Cr3C (010) (Pnma) covered by Cr5B3 (101) (I4/mcm), coincidence cell 2 by ML-r2SCAN+rVV10 (remark: this method failed a lab check) => ideal work of separation 6.56 J m⁻²
monolayer platinum ditelluride on a ruthenium aluminide (110) electrode by ML-r2SCAN+rVV10 => work of adhesion W_adh for rigid separation 1.86 J m⁻²
Ga2MgN4Si (I-42m) by ML-r2SCAN+rVV10 => K0 197 GPa
Y2NTeF (I-4m2) by ML-DFT (r2SCAN) => formation energy -2.60 eV per atom
TiNiSb (F-43m) by ML-r2SCAN, quasi-harmonic to first order => average linear CTE at 300 K (r2SCAN) 10.7 ppm/°C
AgNaO (I4/mmm), silver vacancy (V_{Ag}) diffusion, ion charge: 3, path: the easiest by ML-HSE06 on a learned potential's paths => migration energy barrier 0.72 eV
lithium hexafluoroantimonate (R-3) by ML-DFT (r2SCAN) => electron effective mass m* 0.91 mₑ
CuTe2Y (P3m1), substitutional nickel impurity at the copper site (Ni_{Cu}) by ML-DD-RSH-CAM (remark: further charges may be stable) => (0/1+) donor level above the valence band 0.45 eV
Ag6Cl5F (C2/m) by ML-DFT (r2SCAN) => mh* 1.22 mₑ
Na2O (Fd-3m) by ML-HSE06 with spin-orbit coupling => predicted VBM–CBM gap 3.49 eV
yttrium arsenide/zinc telluride (110) by ML-DFT (r2SCAN) => areal energy density of the interface 0.11 J m⁻²
amorphous W58Ca42 oxide by ML-r2SCAN+rVV10 (remark: a learned potential made the glass) => mass density ρm 5.25 g/cm^3